README: all listed values are machine-learned estimates of what the stated method would give and should not be cited as calculations or measurements. Some random noise has been added.

Q: What is the estimated HSE06 binding energy (energy released when two neutral defects form a neutral pair) for bixbyite In2O3 with Bi substituting for O sitting right next to interstitial Pt? A: 2.71 eV.
The entry for a complex of one Si atom in place of a host O atom and the La-on-Ga substitution at nearest-neighbour separation in InGaZnO4 (P2/m) records the estimated HSE06 pair dissociation energy (energy needed to split the neutral pair into isolated neutral defects) as 0.8 eV.
Estimated complex binding energy (sum of the two neutral formation energies minus that of the neutral pair) for a defect pair in diamond with Zr at a site normally held by C next to one Ag atom in an interstitial position (estimated HSE06): 1.8 eV.
For substitutional W on the Al site adjacent to the Te-on-O substitution in Al2O3 (R-3c) (remark: all defects neutral), the defect-pair binding energy at the estimated HSE06 level of theory is 1.88 eV.
Our estimated HSE06 estimate of the defect-defect binding energy for an extra Al atom between lattice sites as a nearest neighbour of N at an interstitial site in CaF2 (remark: all defects neutral) is 6.1 eV.
